Rough figures, taken from calculations and perturbed at random

At the approximate DFT-HSE06 level, La on Zr's site next to Si on Hf's site in HfZrO4 (Pc) (an ordered alloy) (remark: the host may rearrange around La_Zr–Si_Hf(+2); the host may rearrange around La_Zr(+1)) shows a binding energy (positive if they attract) (La_Zr(+1) + Si_Hf(+1) → La_Zr–Si_Hf(+2)) of 0.67 eV.

At the approximate DFT-HSE06 level, the H_i–Zn_Si complex in diamond cubic Si (remark: at or just beyond a band edge in HSE06) shows a transition level above valence band (+1/0) of -0.39 eV.

At the approximate DFT-HSE06 level, the Sr_Hf–Ca_Hf complex in monoclinic HfO2 (remark: the host may rearrange around Ca_Hf–Sr_Hf(-1); the host may rearrange around Ca_Hf–Sr_Hf(-2)) shows a transition level above valence band (-1/-2) of 0.96 eV.

At the approximate DFT-r2SCAN level, calcium diffusing interstitially in tetragonal TiO2 (P4_2/mnm) (rutile, 2+ charge state) (remark: The test that the top is a first-order saddle didn't settle) shows a migration barrier (along [0 0 1]) of 1.97 eV.